Machine-learning estimates, not calculations

Compound	Method	Work per unit area to separate the interface into two free surfaces [J m⁻²]
cubic LaRh$_2$ (110) with a hexagonal Hf$_5$Ge$_3$ (10$\bar{1}$0) overlayer	surrogate r2SCAN+rVV10	4.9